Rough figures, taken from calculations and perturbed at random

| formula | space group | case | functional | transition level above valence band (0/-1) [eV] |
|---|---|---|---|---|
| diamond cubic Si | Fd-3m | Au on Si's site next to C on Si's site | approximate HSE06 | 0.84 |